As5Co2Cu2NaO17 in C2/c
functional: ML-HSE06
predicted band gap Eg: 3.12 eV

CsICl2 in P21/c
functional: ML-HSE06
predicted band gap Eg: 3.53 eV

CrO12Si3Sn2 in P-1
functional: ML-G0W0 with spin-orbit coupling
predicted band gap Eg: 3.13 eV

Ca23GeSb8(BO3)8 in P3
functional: ML-HSE06
predicted band gap Eg: 1.43 eV

AgO3Ru in Pmma
functional: ML-HSE06
predicted band gap Eg: 0.10 eV

FeGaN2 in I-42d
functional: ML-HSE06+D3
predicted band gap Eg: 2.62 eV

H4C6Br2NF in R3
functional: ML-HSE06
predicted band gap Eg: 4.77 eV

Zr3B3N in Pmmm
functional: ML-HSE06
predicted band gap Eg: 0.00 eV

CaF6HRh in Imma
functional: ML-HSE06
predicted band gap Eg: 3.24 eV

GaSe2Te in Pm
functional: ML-HSE06
predicted band gap Eg: 0.88 eV

Bi4As4O11S in Pc
functional: ML-HSE06
predicted band gap Eg: 3.00 eV

Mg8PbBi6 in P2
functional: ML-HSE06
predicted band gap Eg: 0.40 eV

AmAtNa2O6 in R-3
functional: ML-HSE06
predicted band gap Eg: 1.42 eV

Al7FO13Pd3 in R3c
functional: ML-HSE06
predicted band gap Eg: 2.61 eV

AlCa3InN4 in P-1
functional: ML-HSE06
predicted band gap Eg: 2.66 eV

Zn35CrO36 in R-3m
functional: ML-HSE06
predicted band gap Eg: 0.57 eV

Cd3Hf2O9Sn in P-1
functional: ML-HSE06
predicted band gap Eg: 3.65 eV

CaO6Pb2Ra3 in P-3m1
functional: ML-HSE06
predicted band gap Eg: 3.24 eV

As2Se4Zn in R-3m
functional: ML-DD-r²SCANH with spin-orbit coupling
predicted band gap Eg: 0.73 eV

CuTiS2 in R-3m
functional: ML-HSE06
predicted band gap Eg: 0.05 eV

Nd2Cr4O15 in P-1
functional: ML-HSE06
remark: 4f levels left out
predicted band gap Eg: 3.49 eV

AcNaTe2 in R-3m
functional: ML-HSE06
predicted band gap Eg: 2.28 eV

Br2F4K2Mo in P-1
functional: ML-HSE06
predicted band gap Eg: 2.23 eV

ScTl2Cr4BiO16 in P-3m1
functional: ML-HSE06
predicted band gap Eg: 3.34 eV